Surrogate-model predictions

Compound	Symmetry	System	Functional	Result
monoclinic HfO2	P21/c	S on O's site next to interstitial Co	estimated HSE06	binding energy (positive if they attract) (S_O(0) + Co_i(+2) → S_O–Co_i(+2)) 0.35 eV
β-silicon carbide	-	Mg–F defect pair (Mg_Si–F_i)	ML-HSE06	binding energy (positive if they attract) (Mg_Si(0) + F_i(+1) → Mg_Si–F_i(+1)) 1.76 eV